These calculated values have been blurred a little, so none is exact.

Estimated (3+/+) defect level above the top of the valence band for the carbon-fluorine pair (CO–FO) in HZO (Pc, No. 7, ordered arrangement of the alloy atoms) (approximate DFT-r2SCAN): about 2.12 eV.
Evaluating the (−/2−) defect level above the top of the valence band for the molybdenum-vacancy pair (MoW–VW) in 2H-tungsten diselenide with approximate DFT-r2SCAN gives about 0.6 eV.
Based on approximate PBE0, the (2+/+) defect level above the top of the valence band for the zirconium-vacancy pair (ZrSc–VSc) in C-type scandium oxide (remark: the host may rearrange around Zr_Sc–v_Sc(+2); the host may rearrange around Zr_Sc–v_Sc(+1)) is estimated at 0.84 eV.
Note on the hafnium-zirconium pair (HfAl–ZrAl) in α-alumina: (−/2−) defect level above the top of the valence band with approximate PBE0 is about 7.99 eV.
In the approximate DFT-HSE06 description of the carbon-tungsten pair (CO–WHf) in monoclinic hafnium oxide (remark: C_O–W_Hf can rearrange into a lower defect), the (0/−) defect level above the top of the valence band is 4.37 eV.
Evaluating the (6+/4+) defect level above the top of the valence band for the nitrogen-vacancy pair (NO–VO) in hexagonal lanthanum oxide (P-3m1, No. 164) (remark: N_O–v_O(+6) has rearranged away from the named sites; N_O–v_O(+6) may not be converged; a level of N_O–v_O may be missing) with approximate PBE0 gives about 2.14 eV.
The table lists the approximate DFT-HSE06 (+/0) defect level above the top of the valence band for the nitrogen-vacancy pair (NO–VO) in alpha-quartz germanium dioxide (remark: N_O–v_O(+1) has rearranged away from the named sites; N_O–v_O(0) has rearranged away from the named sites) as about 4.25 eV.
For the fluorine-vacancy pair (FO–VY) in bixbyite yttrium oxide (remark: the host may rearrange around F_O–v_Y(+1)), the approximate DFT-HSE06 (+/2−) defect level above the top of the valence band is 1.90 eV.
We report the approximate DFT-r2SCAN (−/2−) defect level above the top of the valence band for a vacancy of Al next to a vacancy of O in theta-Al2O3 (C2/m) as about 3.94 eV.
For the barium-fluorine pair (Ba_Hf–F_i) in monoclinic hafnium oxide (P21/c, No. 14) (remark: Ba_Hf–F_i can rearrange into a lower defect), the approximate DFT-HSE06 (−/3−) defect level above the top of the valence band is about 0.98 eV.
Question: For a fluorine-on-oxygen substitution (FO) in hafnon (hafnium silicate) (remark: the host may rearrange around F_O(-1)), what is the (+/−) defect level above the top of the valence band in approximate PBE0? Answer: about 6.18 eV.
The approximate DFT-r2SCAN result for the (0/−) defect level above the top of the valence band of B on Si's site next to interstitial H in 4H-SiC (P63mc) is about 2.49 eV.
Here the (+/−) defect level above the top of the valence band for Ge on Si's site next to interstitial K in α-quartz SiO2 (P3221) (remark: the host may rearrange around Ge_Si–K_i(-1)) is given by approximate DFT-r2SCAN as about 4.30 eV.
The predicted (−/2−) defect level above the top of the valence band for the lithium-lithium pair (LiZn–LiZn) in wurtzite zinc oxide, using approximate DFT-HSE06, is about 1.3 eV.
The short answer is that the approximate DFT-HSE06 (3+/+) defect level above the top of the valence band for the tantalum-vacancy pair (TaSn–VO) in rutile tin dioxide (P42/mnm, No. 136) is 2.6 eV.
